## Ga0.6875In0.3125As/cadmium sulfide heterojunction, coherently strained to (001)-oriented Si0.03125Ge0.84375Sn0.125
ML-HSE06 + spin-orbit coupling results
remark: this method failed a lab check
valence band step from CdS to In0.3125Ga0.6875As: 1.41 eV

## vanadium disilicide–InAlAs2 (001) interface
ML-r²SCAN results
interfacial energy γ: 1.68 J/m^2

## lanthanum phosphide (100) (Fm-3m) with a Zr5Te6 (10-11) (P-3m1) overlayer
ML-r2SCAN+rVV10 results
remark: this method failed a lab check
work per unit area to separate the interface into two free surfaces: 0.73 J/m^2

## amorphous As52Ge27Te21
ML-r2SCAN+rVV10 results
remark: a learned potential made the glass
elastic modulus: 32.6 GPa

## Ca3Fe4Ga7 (C2/m)
ML-r²SCAN results
plasma frequency: 2.32 eV

## Ba2Pd4SnGe3 (P4/mmm)
ML-r²SCAN results
predicted E_gap: 0.00 eV

## PtP2O6 (Pmna), nitrogen dopant on an oxygen site
ML-HSE06 results
remark: further charges may be stable
acceptor level (-/0) above E_v: 1.16 eV

## barium stannate (100) (Pm-3m) with a molybdenum dioxide (10-1) (P21/c) overlayer
ML-r2SCAN+rVV10 results
remark: this method failed a lab check
work per unit area to separate the interface into two free surfaces: 1.39 J/m^2

## Ta6N5 (C2/m)
ML-r²SCAN results
formation energy from the elements: -1.13 eV atom⁻¹

## Ti2GeNi6Al9 (P6/mmm)
ML-r²SCAN results
electrical resistivity at 300 K: 22.5 micro-ohm cm

## Ra2NpN3(110) (Cmme), from the bulk band edges
ML-HSE06 results
ionization potential: 2.11 eV

## Sr2Ni3AlGa4 (P-4m2)
ML-r²SCAN results
predicted E_gap: 0.00 eV

## Ni3Sb on Si(110)
ML-r2SCAN with HSE06 band edges results
remark: this method failed a lab check
Schottky barrier height for electrons: 0.52 eV

## In0.8125Ga0.1875As/In0.3125Al0.6875As0.875Sb0.125 on In0.375Al0.625As(001)
ML-HSE06 + spin-orbit coupling results
remark: this method failed a lab check
conduction band step from In0.8125Ga0.1875As to In0.3125Al0.6875As0.875Sb0.125: 0.92 eV

## amorphous Mg52Si48 oxynitride with 39% N
an ML model of a learned potential results
density (d): 2.82 g/cc

## BaBe3Te4 (P-43m), migration of the beryllium vacancy, ion charge: 2, path: the easiest
ML-r2SCAN+rVV10 on a learned potential's paths results
migration energy: 1.09 eV

## Zr2PdIn3 (P63/mmc)
ML-PBEsol results
electrical resistivity at 300 K: 56 micro-ohm cm

## Ta3N (I4/mmm)
ML-r²SCAN results
formation energy from the elements: -0.69 eV atom⁻¹

## ZnTe0.75Se0.25/MgS0.1875Se0.75Te0.0625 heterojunction, coherently strained to (001)-oriented In0.375Al0.625As
ML-HSE06 + spin-orbit coupling results
remark: this method failed a lab check
conduction band step from ZnSe0.25Te0.75 to MgS0.1875Se0.75Te0.0625: -0.11 eV

## NaSr3NbO6(01-12) (R-3c)
ML-r²SCAN results
ionization potential: 3.23 eV

## Cr2SnO8 (P-3m1)
ML-r2SCAN+rVV10 results
m_e*: 2.39 m0

## YBiWO6 (P-31c)
ML-PBE0 results
remark: without LO-TO splitting
maximum zone-center phonon frequency (no LO-TO splitting): 786 1/cm

## Sr2GaCu3Pt5(0001) (P-62m)
an ML model of the study of adsorption in HSE06+D4 (starting from r2SCAN's structures) results
HSE06-D4 adsorption energy of H2O: -0.87 eV

## YScNiRu (F-43m)
ML-r²SCAN results
modulus of elasticity in shear: 45.1 GPa

## Sc3Zn34Ag6Au (P1)
ML-r²SCAN results
K_0: 97 GPa

## aluminum arsenide (110) (F-43m) covered by LuIr2 (110) (Fd-3m)
ML-r2SCAN+rVV10 with HSE06 band edges results
remark: this method failed a lab check
Schottky barrier height for electrons: 0.86 eV

## monolayer tin selenide supported on Nb2CS2
ML-r2SCAN+rVV10 with HSE06 band edges results
remark: this method failed a lab check
Schottky barrier height for electrons: 1.57 eV

## Ba6Ca2Mg9Ni3O20 (P3m1), magnesium interstitial
ML-r2SCAN with HSE06 band edges results
remark: further charges may be stable
donor level (0/+) above E_v: 3.18 eV

## Cs4KVWO4F8 (Pmm2), (121) surface
ML-r²SCAN results
surface energy γ: 0.22 J/m^2

## Li12H32CuF2N4O4 (P-1)
ML-r2SCAN+rVV10 results
effective mass (holes): 25.9 m0

## LiTaO3 (lithium tantalate) (Pnma), (210) face
ML-r²SCAN results
ionization potential: 7.08 eV

## La2Cu2GeTeS4 (P3m1), copper antisite on the lanthanum site, under the most favorable growth conditions for the defect
ML-r2SCAN with HSE06 band edges results
remark: further charges may be stable
defect formation energy E^f for a mid-gap Fermi level: 1.01 eV